ML-r²SCAN+rVV10 gives a film of rhombohedral ZnTiO3(0001) on tetragonal CuPN2(110), lattice match 3 an interface dipole of -0.93 eV.

ML-r²SCAN predicts that La5C3Cl4 in Pmmm, #47 has a lowest plasmon of 2.6 eV.

ML-r²SCAN predicts that a neutral Mo vacancy in MoCu3 in Pm-3m (Mo-rich) has a change of net moment of -0.01 μB.

ML-r²SCAN+rVV10 gives Ge5BiTe7 in Cm, #8 a resistivity times mean free path of 43.3 ×10⁻¹⁶ Ω m².

ML-HSE06 predicts that Bi2ScFeO6 in P2_1/c, #14 has an estimated least direct gap with spin-orbit coupling of 2.87 eV.

ML-r²SCAN predicts that Tl3TaO4 in P6_3, #173 has a total infrared intensity of 5314 km/mol.

ML-r²SCAN+rVV10 predicts that BCl3 (boron(III) chloride) in P6_3/m, #176 has a zero point energy of 57.3 meV/atom.

ML-r²SCAN predicts that Sr3Ir4Si in Pmma, #51 has a reflectance (550 nm) of 47.0 %.

ML-r²SCAN+rVV10 and r²SCAN gives Zn3In2Se6 in R3, #146 a largest shear thickness coupling k2 of 1.1 %.

ML-r²SCAN predicts that La4CdIn4BiB20Ir2 in P4/mmm, #123 has a universal anisotropy index of 1.40.

ML-r²SCAN+SOC predicts that Zn12GeTe5Se6S2 in Cm, #8 has a conduction spin splitting of 0.1 meV.

ML-r²SCAN+rVV10 shifted to the HSE06 gap gives Na2BiS4 in Pbca, #61 a refractive index at 589 nm of 2.84.

ML-r²SCAN predicts that K3Sn8O21 in P6_3/mcm, #193 has a Young's modulus of 80 GPa.

ML-r²SCAN predicts that NiPd5Au4 in P4/mmm, #123 has an interband ε2 (5 eV) of 4.93.

ML-r²SCAN predicts that ZrV4Re3 in P4/mmm, #123 has a daylight through a 10 nm film of 14.2 %.

ML-DD-RSH-CAM gives niobium substituting for zirconium in Zr3GeO8 in P2, #3 (remark: further charges may be stable) a transition level below conduction band (+1/0) of 2.28 eV.

ML-r²SCAN gives CaIrZnIn2 in P4/mmm a rms Fermi velocity of 4.97 ×10⁵ m/s.

ML-r²SCAN predicts that Fe9Ge5 in P6_3/m, #176 has a cohesive energy of 4.37 eV/atom.

ML-r²SCAN+rVV10 predicts that SnV3S6 in P6_322, #182 has a size of the spin polarisation at Fermi level of 5.1 %.

ML-r²SCAN+rVV10 gives amorphous Al0.51Si0.25Zr0.14Ti0.1O1.745 (remark: a learned potential made the glass) a mean coordination of the cations of 4.72.

ML-r²SCAN gives InCu2Zn2 in R-3m, #166 an interband ε2 (2 eV) of 29.4.

ML-HSE06 gives RbNaTeSe4 in C2, #5 an estimated least direct gap with spin-orbit coupling of 1.60 eV.

ML-r²SCAN+rVV10 predicts that SrBiAgSe3 in Cmcm, #63 has an electron mass (along c) of 1.09 m_e.

ML-r²SCAN+rVV10 predicts that ZnRe2O8 in P-3m1 (at 300 K) has a lattice thermal conductivity of 1.34 W/(m K).